Estimates, from a fitted model

For each compound: ML-estimated compression modulus [gigapascals]; ML-estimated highest Γ-point phonon frequency [cm⁻¹]
NaF2: 31.0 550
Bi2Pb3: 41.3 81.5
V0.8Cr0.2: 168 281
IrI3 (iridium triiodide): 22.8 190
CaDy2Ga2O7: 146 743
K2Ni(GeO3)2: 67 874
TiMn6Sn6As2Rh: 87 286
Sr3YRhO6: 126 603
RbSi2: 24.0 544
Ho3TiMn3Ge5: 104 291
Mo2Na2S7: 21.2 504
Zn17Se15: 63 210
Tl0.1Fe0.9O2H: 126 1979
CaTi2Fe4PbO11: 165 740
RbCd2CuCl3Br4: 17.7 305
CaCe0.76Y0.24Se2.925 (Pnma): 51 248